## TiSn2O6 (Pbcn), (210) face
ML-r²SCAN results
specific surface energy: 1.4 J/m²

## Sm2YAu3Sb4 (Cc), (33-1) surface
ML-r2SCAN+rVV10 results
specific surface energy: 1.1 J/m²

## KAl2F7 (Imma), (110) face
ML-r²SCAN results
specific surface energy: 0.6 J/m²

## LaMnRuP2 (I-4m2), (001) face
ML-r²SCAN results
specific surface energy: 1.1 J/m²

## DyPd2Pb (Fm-3m), (111) surface
ML-r2SCAN+rVV10 results
specific surface energy: 1.4 J/m²

## Sm3TaO7 (Ima2), (001) face
ML-r²SCAN results
specific surface energy: 1.3 J/m²

## ZnO2 (Pnma), (001) face
ML-r2SCAN+U+rVV10 results
specific surface energy: 0.8 J/m²

## Bi3VO7 (P-1), (01-1) surface
ML-r²SCAN results
specific surface energy: 0.4 J/m²

## Y5Si2Sb (I4/mcm), (110) surface
ML-r²SCAN results
specific surface energy: 1.1 J/m²

## Mo3CuN (Cmcm), (010) surface
ML-r²SCAN results
specific surface energy: 2.3 J/m²

## TlGaO2 (Ima2), (011) surface
ML-r²SCAN results
specific surface energy: 0.7 J/m²

## PaHg2Al (Fm-3m), (100) face
ML-r²SCAN results
specific surface energy: 1.0 J/m²

## La8Cd4Pd3Au9 (Pnma), (010) face
ML-r²SCAN results
specific surface energy: 1.0 J/m²

## M-LiTa3O8, (110) face
ML-r²SCAN results
specific surface energy: 1.0 J/m²

## Mn6AlGe (R-3m), (01-18) face
ML-r²SCAN results
specific surface energy: 1.5 J/m²

## Ti3ReSe (Pm-3m), (110) surface
ML-r²SCAN results
specific surface energy: 1.3 J/m²